At the ML-HSE06 level, Ba9Fe6Te2SO15 [Cmm2] shows an estimated band gap of 2.46 eV.